ML estimates for possibly hypothetical materials:

Formula, Functional, Remark, Result
"Ta (110) [Im-3m]/DyCl3 (010) [Cmcm] stack, coincidence cell 2", ML-r2SCAN+rVV10 with HSE06 band edges, this method failed a lab check; 4f levels left out, Schottky barrier to the conduction band 0.31 eV
GaAs0.625Sb0.375/In0.125Ga0.875As on InP(001), ML-HSE06 with spin–orbit coupling, this method failed a lab check, conduction band discontinuity ΔEc (positive if higher in In0.125Ga0.875As) -0.23 eV